Estimates, from a fitted model

For each compound: ML-estimated unit-cell parameter c [Å]; ML-estimated formation enthalpy [eV atom⁻¹]
Li3SiAgSe4 (I41/a, #88) = 9.85, -0.94
Nd2GeN2 (I4/mmm) = 13.62, -1.31
Ca0.86Sr0.14Co1.9As2 (I4/mmm, #139) = 11.17, -0.63
NaCa10MgSb9 (P42/mnm, #136) = 9.15, -1.04
CsSn2I5 (I4/mcm, #140) = 15.87, -0.82
CaGeRu (P4/nmm, #129) = 6.96, -0.57
Cd2CoGe2O7 (P-421m, #113) = 5.78, -1.68
Hf0.828Al0.092Se (P-6m2, #187) = 9.09, -1.32
LiGaTe2O6 (I-42d, #122) = 8.94, -1.60
Na2Ti3OF12 (R-3m, #166) = 18.87, -3.44
Hf2CS2 (R-3m) = 16.77, -1.51
Eu9Ga4 (I4/m, #87) = 7.11, -0.46
Ru0.9Rh0.1 (P63/mmc, #194) = 5.23, -0.01
Ni2CoB2C (I4/mmm, #139) = 7.30, -0.17
DyAgPd (P-62m, #189) = 5.23, -0.63
CaBa2P2 (P-3m1, #164) = 8.36, -1.24